Estimates from a network trained on simulations for possibly hypothetical materials (not first-principles results):

With ML-r2SCAN+rVV10, we obtain for Fddd TiGe2(111) on Pm-3m Po(110) (remark: this method failed a lab check) a work of separation of 1.0 J/m².
With ML-r2SCAN meta-GGA, we obtain for the barium yttrium iridium oxide Ba3YIrO6 in #167 (remark: without LO-TO splitting) a top optical phonon of 556 cm-1.